Estimates, from a fitted model

For each compound: ML-estimated formation enthalpy [eV/atom]; ML-estimated thermal conductivity κ [W/(m K)]; ML-estimated atomic volume [Å³]; ML-estimated bulk modulus [gigapascals]; ML-estimated point of fusion [kelvins]
Pd3(SI)2, -0.34 2.02 25.1 28.5 908
NaHf3H2N5, -1.2 3.69 11.23 131 1646
BiSe2, -0.26 1.05 27.4 34.5 925
CaCu, -0.10 89 25.1 35.3 847
SbF5, -2.3 2.57 15.06 14.2 374
CoS1.28Se0.05, -0.53 6.7 14.96 105 1388
CsTmF4 (P-6), -3.9 1.57 18.13 40.5 1162
Cd4IrO6, -1.2 3.38 12.80 154 1436